Estimates, from a fitted model

ML-estimated characteristic Debye temperature [K]:
LaPtGe3 280
YPd2Ga 230
Zr1.19Sn1.81P2 320
NbGaPt2 180
LaNi0.8Ge12Pt3.2 230
Y7Au2O2 270
NdAlPO0.92F0.08 360
Nd3B5O12 550
HgW3 300
Rb3Ni2Se7 160
Dy0.94Tb0.06 180
Cs0.05KNa0.95S 290
YbYLu 150
Ba0.17Sr0.83Pb3 130
BaNi0.46Ru1.54As2 270
ZrCd2 240
LuGe 290
ZnGeSe2 220
NdMg0.01In0.99Ir 210
YbCu9.92Ga2.08 310
Na2V2Sb2O 230
SeFeI 170
SmAgCdAs2 240
Mg3O2Se 590
FeSb 320
LaNi4P12 540
ordered BaTe0.5S0.5 190
HoGd2IO4 280
ErV2 210
Ba2LaGeP 200
SrNi2N2 370
CaMg2Ge2 370